Zn2Cu5In2 in Cmmm, #65 | ML-r2SCAN | formation enthalpy with spin-orbit coupling: 0.01 eV atom⁻¹
FrUO2(SeO3)Cl in P21/c, #14 | ML-r2SCAN | formation enthalpy with spin-orbit coupling: -2.24 eV atom⁻¹